Estimates, from a fitted model

# ML-estimated melting temperature T_m [K]
calcium strontium fluoride (Ca0.8Sr0.2F2) is 1532
europium chloride (EuCl) (#62) is 1242
Ca0.74F2Sr0.26 is 1551
BiAg intermetallic is 631
FeF4 (I4/mmm) is 543
bismuth praseodymium bromide (Bi3PrBr6) is 712
NbIr12 intermetallic is 2558
Al0.97Zn0.03 intermetallic is 866